Machine-learning estimates, not calculations

the cubic Nb3Pt(111)/AlB2-type ThNi2(0001) interface was studied in ML-predicted r²SCAN+rVV10, where its work of separation W_sep equals 5.04 J/m².
Within ML-predicted r²SCAN+rVV10, the monoclinic Pd7Se2(10-1)/tetragonal HfO2(100) interface (remark: this method failed a lab check: work of separation) is found to have a work of separation W_sep of 1.23 J/m².